Surrogate-model predictions for real and hypothetical materials (not calculations)

compound, symmetry, system, functional, remark, result
Ba3 P4 Sc2, I4_1/acd, "interstitial Sc, in the growth environment that most promotes this defect", ML-r²SCAN+rVV10 with HSE06 band edges, further charges may be stable, formation energy with the Fermi level at midgap 0.89 eV
Ca1 O3 Si1, Pm-3m, "substitutional Cr impurity at the Ca site, in the growth environment that most promotes this defect", ML-r²SCAN with HSE06 band edges, further charges may be stable, formation energy with the Fermi level at midgap 1.64 eV
Cu2 Ge1 S3, Cc, interstitial Al atom, "an ML model of the study of a defect (r²SCAN, against HSE06's band edges)", further charges may be stable, "defect formation energy E_f (E_F at midgap, most favorable chemical potentials) 3.60 eV"
Al1 Ga1 Sb2, P-4m2, "substitutional Se impurity at the Sb site, in the growth environment that most promotes this defect", ML-r²SCAN+rVV10 with HSE06 band edges, further charges may be stable, formation energy with the Fermi level at midgap 0.97 eV